# Properties predicted by machine learning for possibly hypothetical materials (not calculations)

We ran ML-DFT (r2SCAN) on Y₅MoSe₄ (yttrium molybdenum selenide) (space group Immm) and found that its unscreened free-carrier plasma energy ħω_p is 2.9 eV.
We ran ML-DFT (r2SCAN) on ScPtIn (space group P-62m) and found that its unscreened free-carrier plasma energy ħω_p is 3.7 eV.
We ran ML-DFT (r2SCAN) on TiNi₃P₂ (titanium nickel phosphide) (space group C2/m) and found that its unscreened free-carrier plasma energy ħω_p is 2.3 eV.
When intermetallic HfNi₂Mg (space group P4/mmm) is calculated with ML-DFT (r2SCAN), the unscreened free-carrier plasma energy ħω_p is 5.6 eV.
When intermetallic Nb₂₀FeCu₇Pd₂₀ (space group R3̄m) is calculated with ML-DFT (r2SCAN), the unscreened free-carrier plasma energy ħω_p is 3.1 eV.
We ran ML-DFT (r2SCAN) on La2MgSr4Ge3 (space group P-4m2) and found that its unscreened free-carrier plasma energy ħω_p is 1.7 eV.
We ran ML-DFT (r2SCAN) on Ba₂ScTeSe₆ (space group R3̄) and found that its unscreened free-carrier plasma energy ħω_p is 1.8 eV.
When Nb₃Ge₅ (niobium germanide) (space group P6̄2m) is calculated with ML-DFT (r2SCAN), the unscreened free-carrier plasma energy ħω_p is 2.5 eV.
When Sc3RhIn2Zn3 (space group P-62m) is calculated with ML-DFT (r2SCAN), the unscreened free-carrier plasma energy ħω_p is 3.7 eV.
When Ce₃PI₃ (space group I4₁32) is calculated with ML-r2SCAN+rVV10, the unscreened free-carrier plasma energy ħω_p is 1.2 eV.
We ran ML-DFT (r2SCAN) on intermetallic Mg₃Al₂ (space group R3̄m) and found that its unscreened free-carrier plasma energy ħω_p is 8.5 eV.
We ran ML-DFT (r2SCAN) on HfCrSn2 (space group Pmma) and found that its unscreened free-carrier plasma energy ħω_p is 2.9 eV.
When intermetallic Fe₄Pt₅Cu (space group P4/mmm) is calculated with ML-DFT (r2SCAN), the unscreened free-carrier plasma energy ħω_p is 6.6 eV.
We ran ML-DFT (r2SCAN) on intermetallic Mg₇Pt₂Ga₂ (space group C2/m) and found that its unscreened free-carrier plasma energy ħω_p is 5.1 eV.
When intermetallic Zr₄RhAg (space group I422) is calculated with ML-DFT (r2SCAN), the unscreened free-carrier plasma energy ħω_p is 2.8 eV.
We ran ML-DFT (r2SCAN) on Ti₄SbN₄ (space group I4/mmm) and found that its unscreened free-carrier plasma energy ħω_p is 4.1 eV.
We ran ML-DFT (r2SCAN) on CoMn2Te4 (space group Fd-3m) and found that its unscreened free-carrier plasma energy ħω_p is 2.6 eV.
We ran ML-DFT (r2SCAN) on intermetallic NiPt₂Ag₃ (space group P4/mmm) and found that its unscreened free-carrier plasma energy ħω_p is 5.9 eV.
When intermetallic Hf₂PdZn₃ (space group Fmmm) is calculated with ML-DFT (r2SCAN), the unscreened free-carrier plasma energy ħω_p is 4.4 eV.
When Ca₂AlZn₁₅Sn₅Pt₃ (space group P4) is calculated with ML-DFT (r2SCAN), the unscreened free-carrier plasma energy ħω_p is 3.8 eV.
When VTcOsSi (vanadium technetium osmium silicide) (space group F4̄3m) is calculated with ML-DFT (r2SCAN), the unscreened free-carrier plasma energy ħω_p is 2.5 eV.
When CaFe₂B₆ (calcium iron boride) (space group Immm) is calculated with ML-DFT (r2SCAN), the unscreened free-carrier plasma energy ħω_p is 1.9 eV.
We ran ML-DFT (r2SCAN) on intermetallic Zr₅Fe₂Al₄ (space group Pbam) and found that its unscreened free-carrier plasma energy ħω_p is 2.3 eV.
When Sr₆LiAs₃Rh₂ (space group C2/m) is calculated with ML-r2SCAN+rVV10, the unscreened free-carrier plasma energy ħω_p is 1.5 eV.